Machine-learned estimates follow: all values approximate what the named method would give, and none is a calculation or measurement. Some random noise has been added.

At the estimated HSE06 level, the interstitial-to-cluster binding energy for the defect in silicon made by adding the B_i defect to a complex of one vacancy and two C on adjoining lattice sites (remark: all defects neutral) is 5.0 eV.
For the neutral-state binding energy of the Zr_Ge substitutional defect with substitutional Re on the Ge site as its nearest neighbour in SiGe, ordered as zinc blende (the real alloy is random), estimated HSE06 yields 0.6 eV.
Note that the estimated HSE06 pair binding strength (energy by which the neutral pair lies below its separate neutral constituents) for the nearest-neighbour pair of substitutional O on the Ge site and the Ni_i defect in SiGe is about 2.1 eV.
Note on a substitutional O atom paired with the Sr-on-Ge substitution at nearest-neighbour distance in germanium: neutral binding energy (referenced to the two isolated neutral defects, positive if pairing is favoured) with estimated HSE06 is about 3.2 eV.
Estimated defect-pair binding energy (all species neutral, positive for attraction) for interstitial Pd immediately neighbouring Cr at a site normally held by Ge in SiGe, ordered as zinc blende (the real alloy is random) (estimated HSE06): 2.0 eV.
Density functional theory with estimated HSE06 puts the binding energy for Ti on a host lattice site and interstitial Ta on neighbouring sites in germanium (remark: all defects neutral) at about 1.4 eV.
If you need the neutral-pair binding energy (positive when the pair is more stable than its separate neutral parts) for the 1NN complex of Zr occupying one Si site with one Zr atom in place of a host Si atom in SiGe, ordered as zinc blende (the real alloy is random), estimated HSE06 gives about 0.07 eV.
Within estimated HSE06, the binding energy (separated minus paired, all defects neutral) for a complex of Fe at an interstitial site and the Ni interstitial at nearest-neighbour separation in Si comes to 1.3 eV.
Applied to the complex formed when the S interstitial joins the Mg2V complex in silicon, estimated HSE06 gives the incremental binding energy (separate cluster and interstitial minus the combined complex, all neutral) as about 4.67 eV.
Here the pair binding energy (energy of the isolated neutral defects minus that of the neutral pair) for the first-neighbour pair formed by one Ru atom in an interstitial position and the Al_Ge substitutional defect in germanium is given by estimated HSE06 as about 1.2 eV.
The estimated HSE06 value of the neutral complex binding energy for a single Br atom replacing Ge in the first coordination shell of Hf on the Si sublattice in SiGe (F-43m) is 2.39 eV.
With exchange and correlation described by estimated HSE06, the pair binding energy (energy of the isolated neutral defects minus that of the neutral pair) for a single Cl interstitial with interstitial Pd as its nearest neighbour in germanium is 0.85 eV.
The short answer is that the estimated HSE06 defect-defect binding energy for a pair of adjacent defects in SiGe comprising the Mg-on-Si substitution and Zn at an interstitial site (remark: all defects neutral) is about 1.90 eV.
We consider the SeSbV complex in silicon, for which the estimated HSE06 total binding energy (fully separated minus clustered, neutral charge states throughout) is about 4.68 eV.
Question: For a single Ag interstitial added to a single P4V defect in Si, what is the trapping energy (energy released when the neutral cluster binds one more neutral interstitial) in estimated HSE06? Answer: 4.1 eV.
The estimated HSE06 data give the binding energy (cost of moving the two defects far apart, all species neutral) for Nb occupying one Si site in the first coordination shell of interstitial W in SiGe, ordered as zinc blende (the real alloy is random) as 1.5 eV.
Property: binding energy (separated minus paired, all defects neutral); system: Y on the Ge sublattice and Cr on the Si sublattice in adjacent positions in the SiGe lattice; estimated HSE06 value: 2.44 eV.
